Ti4Mn2Mo2PtC3 (R-3m) | ML-DFT-r2SCAN | density 7.92 g/cm³
monoclinic Rb6Y4Mg4Ge3Se12S7 (No. 8) | ML-r2SCAN + SOC | conduction spin splitting coefficient α 0.0654 eV Å